Properties predicted by machine learning:

[ML-HSE06, on the structure from r²SCAN] KBa5Al9TeO18 (P1, No. 1): high-frequency dielectric constant (HSE06) = 2.96
[ML-r²SCAN] Ba3Al2N4 (C2/c) (remark: without LO-TO splitting): highest-frequency Γ mode without LO–TO splitting = 690 cm⁻¹